1. trigonal lithium scandium telluride LiScTe<sub>2</sub> in P-3, no. 147: ML-HSE06 hybrid DFT electronic permittivity 8
2. rhombohedral ordered MgTe<sub>0.25</sub>S<sub>0.75</sub> in R3m, no. 160: ML-r2SCAN meta-GGA electronic permittivity by r2SCAN 4.2
3. monoclinic zinc tantalum oxide ZnTaO<sub>3</sub> in C2/m, no. 12: ML-r2SCAN meta-GGA electronic permittivity by r2SCAN 4.9
4. cubic C<sub>14</sub>H<sub>24</sub>Cl<sub>12</sub>MnN<sub>8</sub>Po<sub>6</sub> in Fm-3m, no. 225: ML-HSE06 hybrid DFT electronic permittivity 3.5
5. triclinic ClF<sub>23</sub>Mo<sub>3</sub>S in P1, no. 1: ML-r²SCAN and HSE06 electronic permittivity 2.2
6. monoclinic magnesium manganese fluoride Mg<sub>2</sub>MnF<sub>5</sub> in C2/c, no. 15: ML-r²SCAN0 electronic permittivity 2.1
7. tetragonal calcium zinc nickel oxide Ca<sub>6</sub>ZnNiO<sub>8</sub> in P4/mmm, no. 123: ML-r²SCAN+U and HSE06 electronic permittivity 3.7
8. rhombohedral sodium uranium molybdenum oxide Na<sub>3</sub>U<sub>4</sub>Mo<sub>6</sub>O<sub>27</sub> in R-3, no. 148: ML-HSE06 hybrid DFT electronic permittivity 5.6
9. Sc3Ag4SbO8 in C2/c: ML-HSE06 hybrid DFT electronic permittivity 5.1
10. monoclinic CK<sub>2</sub>N<sub>2</sub> in Pm, no. 6: ML-HSE06 hybrid DFT electronic permittivity 2.5
11. orthorhombic O<sub>4</sub>SSiY<sub>2</sub> in Pbcm, no. 57: ML-HSE06 hybrid DFT electronic permittivity 4.2
12. Cs3Rb3Si2Te4 in Cmm2: ML-r2SCAN meta-GGA electronic permittivity by r2SCAN 4.2
13. trigonal rubidium sodium cadmium selenide RbNaCdSe<sub>2</sub> in P3m1, no. 156: ML-r²SCAN and r²SCAN+rVV10 electronic permittivity 4.8
14. tetragonal CaN<sub>4</sub>SrTiZr in P4mm, no. 99: ML-HSE06 hybrid DFT electronic permittivity 6.4
15. Cr4Hf5GeO18 in P-1: ML-HSE06, on the structure from r²SCAN+U electronic permittivity 4.6
16. Zn5V3O12Cl in P63/m: ML-HSE06 hybrid DFT electronic permittivity 3.8